Surrogate-model predictions

crystal  symmetry  system  theory  result
3C-SiC  F-43m  Ag_C-Ga_Si complex  ML-HSE06  binding energy for all-neutral constituents 1.84 eV
wurtzite GaN  -  cadmium replacing a gallium atom next to strontium on the gallium site  surrogate HSE06  binding energy (positive if they attract) (Fermi level at the conduction band's bottom) -0.48 eV
silicon  -  defect pair of a Se substitutional and a vanadium interstitial  estimated HSE06 hybrid DFT  pairing energy for Se_Si[+1] + vanadiumᵢ[+1] ⇌ (Se_Si-vanadiumᵢ)[+2] (> 0 is attractive) 0.45 eV
ferroelectric orthorhombic HfO2  -  one Te atom in place of a host O atom directly beside a single Lu atom replacing Hf  ML-predicted HSE06  binding energy at E_F = the host's own trapped hole's level 1.43 eV
cubic BN  -  V_N defect paired with one Cu atom in an interstitial position at nearest-neighbour distance  ML-predicted HSE06  binding energy at E_F = the conduction band's bottom 4.23 eV
β-Si3N4  -  P occupying one N site immediately neighbouring C occupying one N site  estimated HSE06  binding energy (attraction positive) for C_N(+1) + P_N(+1) → C_N–P_N(+2) 0.92 eV
monoclinic ZrO2  -  substitutional Te on the O sublattice next to the Zr vacancy  surrogate HSE06  binding energy (positive if they attract) (between neutral defects) 5.85 eV
cubic GaAs  -  Cd_Ga-S_As complex  ML-HSE06  binding energy (positive if they attract) (Cd_Ga(-1) + S_As(+1) → Cd_Ga–S_As(0)) 0.65 eV
θ-Al2O3  -  Ni at a site normally held by Al and a single Mo atom replacing Al side by side  ML-HSE06  defect-pair binding energy for Mo_Al(-1) + Ni_Al(-1) → Mo_Al–Ni_Al(-2) 0.19 eV
wurtzite ZnO  -  defect pair of vanadium at an interstitial site and a nitrogen-on-oxygen substitution  estimated HSE06  binding energy of the complex for N_O^{0} + vanadium_i^{2+} ⇌ (N_O–vanadium_i)^{2+} (positive = bound) 2.09 eV
HfZrO4  Pc  nearest-neighbor pair of a Cr_i interstitial and Ti in place of one Zr atom, an ordered alloy  ML-estimated HSE06  binding energy (Fermi level at the host's own trapped hole's level) -0.04 eV
InGaZnO4  P2/m  nearest-neighbour configuration of Zr on the In sublattice and a single Mn atom replacing Zn, an ordered alloy  ML-predicted HSE06  binding energy of the pair in charge state +2 -0.14 eV